Machine-learning estimates, not calculations

| crystal | symmetry | case | method | binding energy Eb (Ge_{Si}^× + H_{i}′ → (Ge_{Si}–H_{i})′, energy released on pairing) [eV] |
|---|---|---|---|---|
| 4H-SiC | P63mc | Ge-for-Si substitution adjacent to H in an interstitial position | ML-predicted DFT-HSE06 | -0.02 |